ML estimates for real and hypothetical materials (not simulated directly).

With ML-DFT (r2SCAN), we obtain for PdLaBa2 (P4/nmm) a universal elastic anisotropy index of 0.9.

With ML-DFT (r2SCAN), we obtain for HfAlNi2Pt2 (F-43m) a universal elastic anisotropy index of 1.6.